Q: What does ML-DFT (r2SCAN) give for AsNiSb2 in P4/nmm?
A: The estimated band gap Eg is 0.00 eV.

Q: What does ML-r²SCAN+rVV10 with HSE06 band edges give for Cmcm ScGe(001) on P63/mmc WS2(0001) (remark: this method failed a lab check)?
A: The n-type SBH is 0.29 eV.

Q: What does ML-r²SCAN+rVV10 give for glassy Ga0.42Sn0.38In0.2O1.69 (remark: a learned potential made the glass)?
A: The mass density is 6.21 g/cm^3.

Task: estimate the ML-r²SCAN+rVV10 with HSE06 band edges result for GeAsSe(001) with a Bi2SiO5(100) overlayer.
Answer: valence band lineup (Bi2SiO5 measured from GeAsSe) -1.26 eV

Task: estimate the ML-r²SCAN with HSE06's shift result for glassy Se33Te30Al19As18 (remark: a learned potential made the glass; this method failed a lab check).
Answer: estimated optical band gap (Tauc) 1.09 eV

Task: estimate the ML-r²SCAN+U result for Sm2MgPdO6 in P2_1/c.
Answer: ΔHf -2.77 eV per atom

Q: What does ML-r²SCAN+rVV10 give for single-layer PtSe2 on a NbS2 electrode?
A: The unrelaxed work of adhesion is 0.32 J/m^2.

Task: estimate the ML-DFT (r2SCAN) result for YGa4Cu6Au2(110) in Immm.
Answer: surface energy 1.23 J/m^2

Q: What does ML-r²SCAN+rVV10 with HSE06 band edges give for monolayer BiOI on ZrSiTe (remark: this method failed a lab check)?
A: The n-type SBH is 0.10 eV.

Q: What does ML-hybrid DFT (HSE06) give for YCuSbSe in P3m1?
A: The estimated band gap Eg is 0.00 eV.

Task: estimate the ML-DFT (r2SCAN) result for amorphous As71La29 oxynitride with 12% N (remark: a learned potential made the glass).
Answer: formation energy per atom -2.21 eV per atom

Task: estimate the ML-r²SCAN on a learned potential's paths result for O migration by the interstitial mechanism in LuAl3O6 in P212121 (charge: 2, path: the easiest).
Answer: barrier height for migration 0.62 eV

Q: What does ML-DFT (r2SCAN) give for crystalline TiZrFe2/Al2O3 (remark: a learned potential made the glass)?
A: The unrelaxed W_sep is 3.45 J/m^2.

Q: What does ML-r²SCAN+rVV10 give for amorphous Al53Mg36Ta11 oxide (remark: a learned potential made the glass)?
A: The mass density is 3.99 g/cm^3.

Q: What does ML-r²SCAN+rVV10 with HSE06 band edges give for single-layer SnS on a Cu(111) electrode (remark: this method failed a lab check)?
A: The n-type SBH is 0.90 eV.

Q: What does ML-DFT (r2SCAN) give for V6GaSb in Pm-3?
A: The ΔHf is -0.22 eV per atom.

Q: What does ML-r²SCAN+U give for BaCaMnF7 in Cc?
A: The ΔHf is -3.65 eV per atom.

Task: estimate the ML-DFT (r2SCAN) result for ScZnCu in Imma.
Answer: K0 104 GPa

Q: What does ML-DFT (r2SCAN) give for Cr2Ti2O7 in Pc?
A: The elastic shear modulus is 109 GPa.

Q: What does ML-r²SCAN, from the Fermi surface give for Sc6GaSe3S2 in C2/m?
A: The ⟨ωp⟩ is 3.63 eV.

Task: estimate the ML-DFT (r2SCAN) result for HfMg2TiCo4Ru4 in P4_2mc.
Answer: K0 162 GPa

Task: estimate the ML-HSE06+SOC result for a ZnS1−xSex (x = 0.875)/Ge heterostructure grown on GaAs(001) (remark: this method failed a lab check).
Answer: conduction band lineup (Ge measured from ZnS0.125Se0.875) -0.08 eV

Q: What does ML-DFT (r2SCAN) give for La3Rh2Ir7 in R-3m?
A: The average linear thermal expansivity at T = 300 K is 8.2 ppm/K.

Task: estimate the ML-r²SCAN with HSE06 band edges result for interstitial H in BeZnSn2As4 in I-4 (in the growth that favours it most) (remark: further charges may be stable).
Answer: formation energy (EF = Eg/2) 1.82 eV

Task: estimate the ML-RPBE result for CaBeB2O5(11-3) in P2_1/c.
Answer: E_ads(N) from RPBE 2.33 eV

Q: What does ML-r²SCAN+rVV10 give for R-3m Bi4Te3(10-11) on I4/mmm K2MgH4(001) (remark: this method failed a lab check)?
A: The interfacial work of separation is 0.20 J/m^2.

Task: estimate the ML-r²SCAN+rVV10, quasi-harmonic to first order result for chalcopyrite copper aluminum telluride.
Answer: αV/3 at 300 K (r2SCAN) 8.3 ppm/K

Q: What does ML-r²SCAN with HSE06 band edges give for the AlSb(001)/MgEr interface (remark: this method failed a lab check; 4f levels left out)?
A: The n-type SBH is 0.64 eV.

Task: estimate the ML-r²SCAN+rVV10 result for glassy Si0.51Al0.49O1.07N0.46 (remark: a learned potential made the glass).
Answer: Young's modulus 152 GPa

Task: estimate the ML-DFT (r2SCAN) result for Te in Al at 850 K.
Answer: Gibbs free energy of grain boundary segregation -1.07 eV

Task: estimate the ML-DFT (r2SCAN) result for the (10-11) surface of CaAg2Zn3 in P6/mmm.
Answer: surface energy 1.05 J/m^2

Q: What does ML-r²SCAN+rVV10 give for Ti4Te2C2SBr6 in P-4m2?
A: The K0 is 25.0 GPa.